Approximate values: calculated results with some random noise added.

The migration energy in the (1 1 0) plane obtained with approximate r2SCAN for v_{Ge}-mediated Y_{Ge} diffusion in rutile germania (q = -5) (remark: The guest and the vacancy have formal charges of one sign, so they may repel, and be kept together only by the definition) is 2.3 eV.
Within approximate HSE06, the Em (3D) for O diffusing interstitially in ordered zinc blende Si0.5Ge0.5 (q = 0) (remark: The final single points moved r2SCAN's barrier by -0.16 eV, so it depends on the k-points, or on which electronic state a run finds) comes to 2.22 eV.
The predicted barrier height for holes going from Ge to Si0.125Ge0.84375Sn0.03125 for the Ge–Si0.125Ge0.84375Sn0.03125 heterointerface, coherently strained to (001)-oriented Ge, using approximate HSE06 + spin-orbit coupling, is about 0.18 eV.
In the approximate dielectric-dependent hybrid + spin-orbit coupling description of β-Al0.5Ga1.5O3/β-Al1.5In0.25Ga0.25O3 on β-Ga2O3(001) (remark: this method failed a lab check: barrier for holes), the barrier height for holes going from β-Al0.5Ga1.5O3 to β-Al1.5In0.25Ga0.25O3 is 0.33 eV.
Going by approximate r2SCAN, the E_seg,min for the Al(Au) alloy at 750 K should be -0.8 eV.
